ML-r2SCAN meta-GGA gives Co$_2$RuAlC (P4/mmm, no. 123) a r2SCAN plasma frequency of 2.69 eV.
ML-r2SCAN meta-GGA predicts that Ca$_3$Pd$_6$Tl$_5$ (Immm, no. 71) has a plasma energy ħω_p of 3.55 eV.
ML-r2SCAN meta-GGA predicts that SrZr$_6$Ge$_4$Pd$_2$Rh$_3$ (I4mm, no. 107) has a plasma energy ħω_p of 2.56 eV.
ML-r2SCAN meta-GGA predicts that NdCoIn$_5$ (P4/mmm, no. 123) has a plasma energy ħω_p of 4.17 eV.
ML-r2SCAN meta-GGA gives ordered YNi$_2$As$_{0.5}$P$_{1.5}$ (P$\bar{4}$m2, no. 115) a plasma energy ħω_p of 3.82 eV.
ML-r2SCAN meta-GGA gives LaNi$_2$GaN (Cmcm, no. 63) a plasma energy ħω_p of 3.16 eV.
ML-r2SCAN meta-GGA gives Sc$_4$SeS$_4$ (I4/m, no. 87) a plasma energy ħω_p of 3.71 eV.
ML-r2SCAN meta-GGA gives Pd$_5$AgSc (P4/mmm, no. 123) a plasma energy ħω_p of 5.01 eV.
ML-r2SCAN meta-GGA predicts that NiAgZn (P$\bar{6}$2m, no. 189) has a plasma energy ħω_p of 5.30 eV.
ML-r2SCAN meta-GGA predicts that Y2WNb3 (R-3m) has a plasma energy ħω_p of 4.13 eV.
ML-r2SCAN meta-GGA predicts that Sr$_5$Sc$_6$In$_5$Cu$_4$ (Cmmm, no. 65) has a plasma energy ħω_p of 2.03 eV.
ML-r2SCAN meta-GGA gives Y3CTe (Pm-3m) a plasma energy ħω_p of 4.02 eV.